# Neural-network predictions for real and hypothetical materials

HfS2 monolayer in contact with Pb(111) by ML-r2SCAN+rVV10 with HSE06 band edges (remark: this method failed a lab check) → electron barrier 0.25 eV
MoSSe monolayer (S side down) in contact with Rh(111) by ML-r2SCAN+rVV10 with HSE06 band edges (remark: this method failed a lab check) → electron barrier 0.74 eV
GaS monolayer in contact with TiN(110) by ML-r2SCAN+rVV10 with HSE06 band edges (remark: this method failed a lab check) → electron barrier 0.87 eV
HfSe2 monolayer in contact with Y(10-10) by ML-r2SCAN+rVV10 with HSE06 band edges (remark: this method failed a lab check) → electron barrier 0.24 eV
MoSi2N4 monolayer in contact with Tl(0001) by ML-r2SCAN+rVV10 with HSE06 band edges (remark: this method failed a lab check) → electron barrier 0.01 eV
Sb2Te3 monolayer in contact with MoSi2(110) by ML-r2SCAN+rVV10 with HSE06 band edges (remark: this method failed a lab check) → electron barrier -0.24 eV
Bi2Se3 monolayer in contact with Ti(0001) by ML-r2SCAN+rVV10 with HSE06 band edges (remark: this method failed a lab check) → electron barrier -0.41 eV
monolayer WSSe (Se side down) on TiN(100) by ML-r2SCAN+rVV10 with HSE06 band edges (remark: this method failed a lab check) → electron barrier 0.27 eV
InSe monolayer in contact with MoSi2(110) by ML-r2SCAN+rVV10 with HSE06 band edges (remark: this method failed a lab check) → electron barrier 0.24 eV
α-In2Se3 monolayer (tetrahedral In down) in contact with PdTe2 by ML-r2SCAN+rVV10 with HSE06 band edges (remark: this method failed a lab check) → electron barrier 0.70 eV
BiOI monolayer in contact with AuIn2(111) by ML-r2SCAN+rVV10 with HSE06 band edges (remark: this method failed a lab check) → electron barrier -0.44 eV
monolayer PbI2 on TaC(100) by ML-r2SCAN+rVV10 with HSE06 band edges (remark: this method failed a lab check) → electron barrier -0.49 eV
monolayer GaTe on Cd(10-10) by ML-r2SCAN+rVV10 with HSE06 band edges (remark: this method failed a lab check) → electron barrier 0.53 eV
monolayer MoSi2N4 on Zn(10-10) by ML-r2SCAN+rVV10 with HSE06 band edges (remark: this method failed a lab check) → electron barrier 0.55 eV
PdSe2 monolayer in contact with Pd(110) by ML-r2SCAN+rVV10 with HSE06 band edges (remark: this method failed a lab check) → electron barrier 1.05 eV
SnS2 monolayer in contact with Td-WTe2 by ML-r2SCAN+rVV10 with HSE06 band edges (remark: this method failed a lab check) → electron barrier 0.26 eV
PdS2 monolayer in contact with Ti3C2Cl2 by ML-r2SCAN+rVV10 with HSE06 band edges (remark: this method failed a lab check) → electron barrier 0.64 eV
arsenene monolayer in contact with Re(10-10) by ML-r2SCAN+rVV10 with HSE06 band edges (remark: this method failed a lab check) → electron barrier 1.01 eV
phosphorene monolayer in contact with Pt3Sn(111) by ML-r2SCAN+rVV10 with HSE06 band edges (remark: this method failed a lab check) → electron barrier 0.44 eV
monolayer SnO on As(01-12) by ML-r2SCAN+rVV10 with HSE06 band edges (remark: this method failed a lab check) → electron barrier 2.11 eV
MoTe2 monolayer in contact with Sc(0001) by ML-r2SCAN+rVV10 with HSE06 band edges (remark: this method failed a lab check) → electron barrier 0.60 eV
PdS2 monolayer in contact with HfN(100) by ML-r2SCAN+rVV10 with HSE06 band edges (remark: this method failed a lab check) → electron barrier 0.96 eV
Bi2Te3 monolayer in contact with TaSe2 by ML-r2SCAN+rVV10 with HSE06 band edges (remark: this method failed a lab check) → electron barrier 0.32 eV
BiOCl monolayer in contact with Cd(0001) by ML-r2SCAN+rVV10 with HSE06 band edges (remark: this method failed a lab check) → electron barrier -0.36 eV
WSSe monolayer (S side down) in contact with ZrC(100) by ML-r2SCAN+rVV10 with HSE06 band edges (remark: this method failed a lab check) → electron barrier 0.20 eV
SnO monolayer in contact with NbN(100) by ML-r2SCAN+rVV10 with HSE06 band edges (remark: this method failed a lab check) → electron barrier 1.36 eV
monolayer HfSe2 on TiN(100) by ML-r2SCAN+rVV10 with HSE06 band edges (remark: this method failed a lab check) → electron barrier 0.14 eV
PdS2 monolayer in contact with IrTe2 by ML-r2SCAN+rVV10 with HSE06 band edges (remark: this method failed a lab check) → electron barrier 0.95 eV
SnS2 monolayer in contact with Ag(100) by ML-r2SCAN+rVV10 with HSE06 band edges (remark: this method failed a lab check) → electron barrier 0.15 eV
monolayer PdS2 on As(01-12) by ML-r2SCAN+rVV10 with HSE06 band edges (remark: this method failed a lab check) → electron barrier 0.58 eV
ZrS3 monolayer in contact with VS2 by ML-r2SCAN+rVV10 with HSE06 band edges (remark: this method failed a lab check) → electron barrier 0.95 eV
WSe2 monolayer in contact with Re(0001) by ML-r2SCAN+rVV10 with HSE06 band edges (remark: this method failed a lab check) → electron barrier 0.68 eV